These calculated values have been blurred a little, so none is exact

monoclinic HfO2, one N atom in an interstitial position and the S-on-O substitution on neighbouring sites / approximate HSE06 (remark: S_O–N_i(+5) can rearrange into a lower defect; S_O–N_i(+5) may not be converged; S_O–N_i(+3) can rearrange into a lower defect; S_O–N_i can rearrange into a lower defect; a level of S_O–N_i may be missing) / ε(+5/+3) − E_V: 0.92 eV